According to ML-r2SCANh, YRbO2 (space group R-3m) has an estimated bandgap energy of 5.00 eV.
According to ML-DFT-r2SCAN, the Ga2RhV(1 0 2) surface (space group P21) has an E_surf of 1.59 J/m2.
According to ML-r2SCAN+rVV10, amorphous As31In16Se53 (remark: a learned potential made the glass) has a mass density of 4.93 g cm⁻³.
At the ML model of the study of adsorption in HSE06+D4 (starting from r2SCAN's structures) level, the AlZn2Ca2(0 1 1) surface (space group Immm) shows a HSE06+D4 adsorption energy of oxygen of -2.08 eV.
At the ML-HSE06 with spin-orbit coupling where it matters, averaged at 300 K, over all directions level, Cd4As2HF (space group P2) shows an average hole effective mass (HSE06) of 0.53 m_0.
At the ML-r2SCAN+rVV10 with HSE06 band edges level, the TiN(001)/MgGa2O4(001) (spinel type) interface shows a barrier height Φ_Bn of 0.45 eV.
At the ML-DFT-r2SCAN level, Ca3Cd3As2F6 (space group C222) (remark: without LO-TO splitting) shows an ω_max(Γ) of 373 cm^-1.
According to ML-r2SCAN+rVV10, WTaNa5Se8 (space group P-4) has a formation energy of -0.95 eV per atom.
At the ML-r2SCAN+rVV10 with HSE06 band edges level, orthorhombic Sn2S3(001) on top of monoclinic As2Te3(100) shows a valence band offset (Sn2S3 relative to As2Te3) of -0.43 eV.
At the ML-HSE06 + spin-orbit coupling level, the In0.625Al0.375As0.5625P0.4375/InAs0.6875P0.3125 heterojunction (substrate: InP(110)) (remark: this method failed a lab check) shows a valence band offset (In0.625Al0.375As0.5625P0.4375 relative to InAs0.6875P0.3125) of -0.36 eV.
According to ML-DFT-r2SCAN, V3Pt/AlP(001) has an energy per unit interface area of 1.00 J/m2.
At the ML-r2SCAN+rVV10 with HSE06 band edges level, cubic ZrO2(111) on top of trigonal Tm2O2S(0001) (remark: 4f levels left out) shows a valence band offset (ZrO2 relative to Tm2O2S) of -1.05 eV.